Estimates, from a fitted model

compound | ML-estimated Debye temperature Θ_D [kelvin]
NiC₂Mo₂ (Immm), 559
LaNiTl₂, 176
LiGePt2, 217
TbSb12Ru4, 262
Rh₃MgSi₄, 452
CrO, 513
Sc5InSb, 312
V₀.₉₇Sc₀.₀₃Al₃, 690
Lu2Ru17 (P63/mmc), 396
AuRe2B, 313
Pr₆Ni₆P₁₇, 406
Nb6N5 (C2/m), 557
Pt(CrO₄)₂, 311
Ti₀.₉₂V₀.₀₈O₁.₉₇, 688
Re3C7, 733
YNi3P2, 449